Estimates, from a fitted model

Columns: ML-estimated Young's modulus E [GPa]; ML-estimated melting temperature [kelvins]; ML-estimated ΔH_f [eV per atom]
ZnS0.25O0.75, 106, 1905, -1.6
Sr4Ca3HfN6, 108, 1707, -1.1
YC4N6 (Pnnm, No. 58), 51, 917, -0.20
Ti0.9W0.1C, 480, 3129, -0.9
potassium yttrium cadmium fluoride K5Y3Cd2F18, 56, 1152, -3.5
gallium iron arsenide GaFe3As, 154, 1239, -0.20
TaTiMo, 176, 2288, -0.14
YbLaK2Te2Se2, 43.8, 1430, -1.8